# A fitted model's guesses for known or invented materials

Calculations on monoclinic Ag2TeSeS2 (Cc) with ML-r2SCAN+rVV10 and r2SCAN yield a largest longitudinal e of 1.37 C/m². With ML-r2SCAN+rVV10 and r2SCAN, we obtain for monoclinic K2OSeS2 (Cc) a largest longitudinal e of 0.28 C/m². Calculations on La3Nd5O12 (Cc) with ML-r2SCAN and HSE06 yield a largest longitudinal e of 0.17 C/m². Calculations on RbLiBeF4 (P63) with ML-r2SCAN meta-GGA yield a largest longitudinal e of 0.12 C/m². Calculations on trigonal lithium platinum fluoride (Li2PtF6) (P321) with ML-r2SCAN meta-GGA yield a largest longitudinal e of 0.06 C/m². Calculations on orthorhombic gallium yttrium oxide (Ga7YO12) (I212121) with ML-r2SCAN and HSE06 yield a largest longitudinal e of 0.33 C/m². With ML-r2SCAN meta-GGA, we obtain for tetragonal potassium magnesium gallium selenide (KMg2GaSe4) (I-42m) a largest longitudinal e of 0.19 C/m². With ML-r2SCAN+U and HSE06, we obtain for BaAlCuFeO5 (P4mm) a largest longitudinal e of 1.87 C/m². With ML-r2SCAN meta-GGA, we obtain for orthorhombic SrSi6ON8 (Imm2) a largest longitudinal e of 1.55 C/m². Calculations on hexagonal MgZn2Te2Se (P-6m2) with ML-r2SCAN meta-GGA yield a largest longitudinal e of 0.08 C/m². Calculations on tetragonal Ta2O(SO4)2 (P41212) with ML-r2SCAN meta-GGA yield a largest longitudinal e of 0.10 C/m². Calculations on monoclinic Mg3Te2Se (Cc) with ML-r2SCAN+rVV10 and r2SCAN yield a largest longitudinal e of 0.22 C/m². Calculations on Zn2Cd6As2Se2S9 (R3m) with ML-r2SCAN and PBEsol+U yield a largest longitudinal e of 0.34 C/m². With ML-r2SCAN meta-GGA, we obtain for tetragonal AgGa5Te4S4 (P-42m) a largest longitudinal e of 0.11 C/m². Calculations on rhombohedral Sn3(PO4)H3 (R3) with ML-r2SCAN meta-GGA yield a largest longitudinal e of 0.77 C/m². With ML-r2SCAN meta-GGA, we obtain for orthorhombic CaBiGaB2O7 (Cmm2) a largest longitudinal e of 0.61 C/m². With ML-r2SCAN meta-GGA, we obtain for Na(H2SO3)(HSO3) (Imm2) a largest longitudinal e of 0.22 C/m². Calculations on KLiZn2CdO4 (Pm) with ML-r2SCAN meta-GGA yield a largest longitudinal e of 0.97 C/m². With ML-r2SCAN+U+rVV10 and HSE06, we obtain for tetragonal iron manganese sulfide (FeMnS2) (P-4m2) a largest longitudinal e of 0.20 C/m². With ML-r2SCAN meta-GGA, we obtain for Y2VO4(AsO4) (P3112) a largest longitudinal e of 0.11 C/m². With ML-r2SCAN and PBEsol+U, we obtain for hexagonal silver gold chromium selenide (AgAuCr2Se4) (P-6m2) a largest longitudinal e of 0.01 C/m². With ML-r2SCAN and PBEsol+U, we obtain for orthorhombic tin nickel zirconium sulfide (Sn2NiZrS5) (Cmc21) a largest longitudinal e of 1.20 C/m². Calculations on tetragonal lanthanum bismuth vanadium oxide (LaBiV2O8) (I-4m2) with ML-r2SCAN meta-GGA yield a largest longitudinal e of 0.82 C/m². With ML-r2SCAN meta-GGA, we obtain for Ti2Co2InSb (I-42d) a largest longitudinal e of 1.61 C/m². Calculations on tetragonal Ag2HgSiS4 (I-42m) with ML-r2SCAN meta-GGA yield a largest longitudinal e of 0.48 C/m². With ML-r2SCAN and HSE06, we obtain for orthorhombic Ca2LaCu2GaO7 (Ima2) a largest longitudinal e of 0.53 C/m². Calculations on CuCd2AlSe4 (I-42m) with ML-r2SCAN+rVV10 and r2SCAN yield a largest longitudinal e of 0.24 C/m². Calculations on melilite-type Tm2Be2GeO7 with ML-r2SCAN meta-GGA yield a largest longitudinal e of 0.25 C/m². Calculations on trigonal tungsten molybdenum sulfide (W18MoS35) (P3m1) with ML-r2SCAN meta-GGA yield a largest longitudinal e of 0.05 C/m². Calculations on monoclinic vanadium technetium nickel oxide (V2Tc2Ni3O12) (Cm) with ML-r2SCAN+U and PBEsol+U yield a largest longitudinal e of 0.62 C/m². With ML-r2SCAN meta-GGA, we obtain for orthorhombic mercury phosphide (HgP2) (Pna21) a largest longitudinal e of 0.12 C/m². Calculations on Ag3TiO4 (I222) with ML-r2SCAN+U and HSE06 yield a largest longitudinal e of 0.20 C/m².